We used a machine-learned model to estimate what the named method would give for every value below; these are not calculations or measurements. Some random noise has been added.

The entry for LaPO<sub>4</sub> (010) coated with Rh (001), with 3.5 nitrogen atoms per square nanometre at the boundary (remark: this method failed a lab check: a work of adhesion's change between two substrates) records the ML-estimated r²SCAN+rVV10 relaxed work of separation (impurity left on the energetically preferred surface) as 0.6 J/m^2.
Here the complex binding energy (neutral pair from neutral constituents, positive if bound) for the Ru_Zn–C_i pair in B4 ZnO is given by ML-estimated DFT-HSE06 as 3.92 eV.
For the bulk-to-interface transfer energy (dopant energy at the best interface site minus that in the semiconductor) for the vanadium interstitial where Ca<sub>5</sub>Si<sub>3</sub> meets Ge (111) (remark: an idealized interface), the ML-estimated DFT-r2SCAN value is -1.32 eV.
For a system consisting of the Sr_{Si}–F_{Ge} pair in zinc-blende SiGe (ordered alloy), the ML-estimated DFT-HSE06 E_bind for neutral pair from neutral constituents (positive means attraction) is 3.6 eV.
Density functional theory with ML-estimated DFT-HSE06 puts the complex binding energy for neutral defects (isolated defects minus complex) for a nearest-neighbor C_Te–Nb_i pair in zinc-blende ZnTe at 3.1 eV.
With the ML-estimated DFT-HSE06 functional, the total neutral-cluster binding energy for a dopant-vacancy complex of composition Mg2AlV in Ge (germanium) works out to 2.8 eV.
